Estimates for ideal, clean interfaces

## chromium aluminum carbide (10-10) (P6<sub>3</sub>/mmc) with a FeAl<sub>6</sub> (100) (Cmcm) overlayer
ML-estimated r²SCAN+rVV10 results
ideal work of separation: 2.1 J/m²

## P63/mmc InSe(0001) on P-3m1 SrMg2N2(0001)
ML-estimated r²SCAN+rVV10 results
ideal work of separation: 0.4 J/m²

## lithium (110) (Im-3m) with a PtAl (100) (P2<sub>1</sub>3) overlayer
ML-estimated r²SCAN+rVV10 results
ideal work of separation: 2.1 J/m²

## molybdenum disilicide (101) (I4/mmm) with a Pt<sub>2</sub>Ge<sub>3</sub> (100) (Pnma) overlayer
ML-estimated r²SCAN+rVV10 results
ideal work of separation: 2.9 J/m²

## AlGaAs<sub>2</sub> (100) (P-4m2) [zincblende (110)] with a silicon diselenide (010) (Ibam) overlayer
ML-estimated r²SCAN+rVV10 results
ideal work of separation: 0.2 J/m²

## barium orthovanadate (0001) (R-3m) with a manganese(II) fluoride (101) (P4<sub>2</sub>/mnm) overlayer
ML-estimated r²SCAN+rVV10 results
ideal work of separation: 0.4 J/m²

## dimolybdenum carbide (010) (Pbcn) with an yttrium diboride (10-10) (P6/mmm) overlayer
ML-estimated r²SCAN+rVV10 results
ideal work of separation: 5.4 J/m²

## Ge<sub>4</sub>As<sub>2</sub>Te<sub>7</sub> (0001) (R-3m) with a BaMg<sub>2</sub>Bi<sub>2</sub> (0001) (P-3m1) overlayer
ML-estimated r²SCAN+rVV10 results
ideal work of separation: 0.5 J/m²

## potassium magnesium fluoride (100) (Pm-3m) with a tungsten (110) (Im-3m) overlayer
ML-estimated r²SCAN+rVV10 results
remark: this method failed a lab check: work of separation
ideal work of separation: 0.5 J/m²

## BaNbO<sub>3</sub> (100) (Pm-3m) with a lanthanum monotelluride (100) (Fm-3m) overlayer
ML-estimated r²SCAN+rVV10 results
ideal work of separation: 1.2 J/m²

## yttrium monosilicide (001) (Cmcm) with a pentatungsten trisilicide (101) (I4/mcm) overlayer
ML-estimated r²SCAN+rVV10 results
ideal work of separation: 2.9 J/m²

## titanium diboride (10-11) (P6/mmm) with a cobalt (111) (Fm-3m) overlayer
ML-estimated r²SCAN+rVV10 results
ideal work of separation: 4.6 J/m²

## F-43m GaN(100) on I4/mmm Ba2PbO4(110)
ML-estimated r²SCAN+rVV10 results
ideal work of separation: 2.7 J/m²

## RuAl<sub>2</sub> (111) (Fddd) with an InGaP<sub>2</sub> (100) (P-4m2) [zincblende (110)] overlayer
ML-estimated r²SCAN+rVV10 results
ideal work of separation: 1.7 J/m²

## YGe<sub>3</sub> (001) (Cmcm) with a Ti<sub>2</sub>AlC (0001) (P6<sub>3</sub>/mmc) overlayer
ML-estimated r²SCAN+rVV10 results
ideal work of separation: 3.5 J/m²

## Pm-3m HfIr3(100) on I-4 Zr3Te(110)
ML-estimated r²SCAN+rVV10 results
ideal work of separation: 6.1 J/m²